Within ML-r2SCAN+rVV10, Ba6CuSi2MoN (C2/m) is found to have a reflectance at the local minimum of the reflection spectrum of 35.2 %.
Within ML-DFT-r2SCAN, MnFeRuB (Pm) is found to have a reflectance at the local minimum of the reflection spectrum of 53.6 %.
Ba5AgAu4 (P4/mmm) was studied in ML-DFT-r2SCAN, where its reflectance at the local minimum of the reflection spectrum equals 21.9 %.
Cr4Co2IrPt (Pmmn) was studied in ML-DFT-r2SCAN, where its reflectance at the local minimum of the reflection spectrum equals 56.6 %.
BaSrAlGe (R3m) was studied in ML-r2SCAN+rVV10, where its reflectance at the local minimum of the reflection spectrum equals 35.1 %.
Within ML-DFT-r2SCAN, Ca2Pd3AuSb4 (P-4m2) is found to have a reflectance at the local minimum of the reflection spectrum of 35.1 %.
Within ML-DFT-r2SCAN, Sr2Pd6InP (R-3m) is found to have a reflectance at the local minimum of the reflection spectrum of 47.1 %.
Within ML-DFT-r2SCAN, Zn2CuN (Cmcm) is found to have a reflectance at the local minimum of the reflection spectrum of 39.0 %.
Within ML-DFT-r2SCAN, Y8Sc18SnN27 (P-3m1) is found to have a reflectance at the local minimum of the reflection spectrum of 21.9 %.
Y2Rh5AgGe2 (P4/mbm) was studied in ML-DFT-r2SCAN, where its reflectance at the local minimum of the reflection spectrum equals 43.6 %.
Ba2YbCoO6 (Fm-3m) was studied in ML-DFT-r2SCAN, where its reflectance at the local minimum of the reflection spectrum equals 11.7 %.
Within ML-DFT-r2SCAN, Zr2V4AsCN5 (F-43m) is found to have a reflectance at the local minimum of the reflection spectrum of 36.9 %.
Within ML-DFT-r2SCAN, Y5Co19P12 (P-62m) is found to have a reflectance at the local minimum of the reflection spectrum of 45.8 %.
Within ML-r2SCAN+rVV10, Ba2SrEuSe4 (P2/m) is found to have a reflectance at the local minimum of the reflection spectrum of 12.7 %.
Within ML-DFT-r2SCAN, Pr2PtCuIr4 (Pmmn) is found to have a reflectance at the local minimum of the reflection spectrum of 54.8 %.
GaRuZn11 (C2/m) was studied in ML-DFT-r2SCAN, where its reflectance at the local minimum of the reflection spectrum equals 59.6 %.
CaW6Se8 (Cm) was studied in ML-DFT-r2SCAN, where its reflectance at the local minimum of the reflection spectrum equals 35.6 %.
Within ML-r2SCAN+rVV10, Li4YTe5 (I4/m) is found to have a reflectance at the local minimum of the reflection spectrum of 10.3 %.
Within ML-r2SCAN+rVV10, Rh2As (R-3m) is found to have a reflectance at the local minimum of the reflection spectrum of 43.2 %.
Within ML-DFT-r2SCAN, Sc8As3Ge3S (R-3m) is found to have a reflectance at the local minimum of the reflection spectrum of 38.3 %.
Y6AlSn2 (P-62m) was studied in ML-DFT-r2SCAN, where its reflectance at the local minimum of the reflection spectrum equals 38.1 %.
Within ML-DFT-r2SCAN, Mg2BC2 (I4/mmm) is found to have a reflectance at the local minimum of the reflection spectrum of 14.6 %.
HfNiPt6 (P4/mmm) was studied in ML-DFT-r2SCAN, where its reflectance at the local minimum of the reflection spectrum equals 55.7 %.
Within ML-DFT-r2SCAN, Sr2Au3Zn4Bi (P-4m2) is found to have a reflectance at the local minimum of the reflection spectrum of 61.1 %.
Within ML-DFT-r2SCAN, ScCo2Pt (I-4m2) is found to have a reflectance at the local minimum of the reflection spectrum of 51.5 %.
Within ML-DFT-r2SCAN, LiMgPt2Ga2 (Pbca) is found to have a reflectance at the local minimum of the reflection spectrum of 43.2 %.
SrNiSiGa (R3m) was studied in ML-DFT-r2SCAN, where its reflectance at the local minimum of the reflection spectrum equals 32.7 %.
Ni2CuZn3 (P4/mmm) was studied in ML-DFT-r2SCAN, where its reflectance at the local minimum of the reflection spectrum equals 37.2 %.
Within ML-DFT-r2SCAN, Ca3Be4Pd2 (P-62m) is found to have a reflectance at the local minimum of the reflection spectrum of 47.4 %.
Sr6La9Cu10Ag5 (P-42m) was studied in ML-DFT-r2SCAN, where its reflectance at the local minimum of the reflection spectrum equals 41.1 %.
Within ML-DFT-r2SCAN, CaPd2Al (P63/mmc) is found to have a reflectance at the local minimum of the reflection spectrum of 39.1 %.
Within ML-DFT-r2SCAN, Cr2InSi (Amm2) is found to have a reflectance at the local minimum of the reflection spectrum of 45.6 %.